Properties predicted by machine learning for known or invented materials (not first-principles results).

When a Ge₀.₆₈₇₅Si₀.₃₁₂₅/AlP₀.₄₃₇₅As₀.₅₆₂₅ heterostructure grown on InP(110) is calculated with ML-HSE06 + SOC (remark: this method failed a lab check), the valence band offset (Si₀.₃₁₂₅Ge₀.₆₈₇₅ relative to AlAs₀.₅₆₂₅P₀.₄₃₇₅) is 1.02 eV. When an AlP₀.₁₂₅As₀.₈₇₅/Al₀.₀₆₂₅Ga₀.₉₃₇₅As₀.₇₅P₀.₂₅ heterostructure grown on GaP(110) is calculated with ML-HSE06 + SOC (remark: this method failed a lab check), the valence band offset (AlAs₀.₈₇₅P₀.₁₂₅ relative to Al₀.₀₆₂₅Ga₀.₉₃₇₅As₀.₇₅P₀.₂₅) is -0.48 eV.